amorphous alumina covered by Ir3Ag, with 4.5 interfacial O atoms per nm² | ML-r²SCAN (remark: a learned potential made the glass) | work of separation with slabs frozen at the interface geometry: 1.90 J/m²
amorphous zirconia covered by W3Cd | ML-r²SCAN (remark: a learned potential made the glass) | work of separation with slabs frozen at the interface geometry: 1.36 J/m²
amorphous hafnium silicate covered by BaCu | ML-r²SCAN (remark: a learned potential made the glass) | work of separation with slabs frozen at the interface geometry: 2.19 J/m²
amorphous zirconia covered by crystalline MoAlN2 | ML-r²SCAN (remark: a learned potential made the glass) | work of separation with slabs frozen at the interface geometry: 2.81 J/m²
amorphous hafnium oxide covered by crystalline Ni3Ti, with 4.5 interfacial O atoms per nm² | ML-r²SCAN (remark: a learned potential made the glass) | work of separation with slabs frozen at the interface geometry: 3.91 J/m²
crystalline Ti3Mo on amorphous HfO2 with 2 O/nm² between them | ML-r²SCAN (remark: a learned potential made the glass) | work of separation with slabs frozen at the interface geometry: 3.90 J/m²
amorphous hafnium silicate covered by largely disordered Ca3Al | ML-r²SCAN (remark: a learned potential made the glass) | work of separation with slabs frozen at the interface geometry: 3.06 J/m²
amorphous zirconia covered by crystalline lutetium | ML-r²SCAN (remark: a learned potential made the glass) | work of separation with slabs frozen at the interface geometry: 5.45 J/m²
amorphous zirconia covered by Ir3Cu | ML-r²SCAN (remark: a learned potential made the glass) | work of separation with slabs frozen at the interface geometry: 1.86 J/m²
amorphous zirconia covered by Al3Au | ML-r²SCAN (remark: a learned potential made the glass) | work of separation with slabs frozen at the interface geometry: 2.16 J/m²
amorphous zirconia covered by largely disordered SrZr | ML-r²SCAN (remark: a learned potential made the glass) | work of separation with slabs frozen at the interface geometry: 3.89 J/m²
amorphous zirconia covered by NiTi | ML-r²SCAN (remark: a learned potential made the glass) | work of separation with slabs frozen at the interface geometry: 3.72 J/m²